ML estimates for known or invented materials:

We ran ML-r²SCAN on Mn and Zn on each other's sites in Zn4MnS5 [Cm] (charge: 0) and found that its formation energy of a close antisite pair is 0.22 eV.

We ran ML-r²SCAN on the (01-18) surface of Y3Rh7Pd2 [R-3m] and found that its work function φ is 4.00 eV.

We ran ML-r2SCAN with hybrid band edges on Al0.6Si0.4O1.7 on InGaSb2 (remark: a learned potential made the glass; this method failed a lab check) and found that its conduction band offset (barrier for electrons) is 3.84 eV.

When the WSSe monolayer (S side down)/In(101) interface is calculated with ML-r2SCAN+rVV10, the rigid work of separation is 0.42 J/m².

We ran ML-r2SCAN+rVV10 on Rb3ScTe3 [C2/m] and found that its hole mass is 4.1 m0.

We ran ML-r2SCAN with hybrid band edges on Al0.5Zn0.5O0.76N0.33 on Ga2AsP (remark: a learned potential made the glass; this method failed a lab check) and found that its conduction band offset (barrier for electrons) is 0.24 eV.

When Sr3Pd2Cu2P4 [P-3m1] is calculated with ML-r²SCAN, the unscreened plasma frequency is 3.73 eV.

We ran ML-r2SCAN with hybrid band edges on Ga2Ti2O7 on Si (remark: a learned potential made the glass; this method failed a lab check) and found that its conduction band offset (barrier for electrons) is 0.34 eV.

We ran ML-r2SCAN with HSE06 band edges on the point defect Cd_Al in Mg3Al2Si3O12 garnet (under the most favorable growth conditions for the defect) (remark: further charges may be stable) and found that its defect formation energy at mid-gap is 1.60 eV.

When an isolated Sc impurity in Nb is calculated with ML-r²SCAN, the solution energy relative to the elemental solute is 0.56 eV.

When amorphous Ge18Si12As9Te46Se15 is calculated with ML-r2SCAN+D3 (remark: a learned potential made the glass), the predicted bandgap energy with band tails omitted is 1.17 eV.

We ran ML-r²SCAN on Li2HgTiO4 [I-42m] and found that its static dielectric constant κ is 12.6.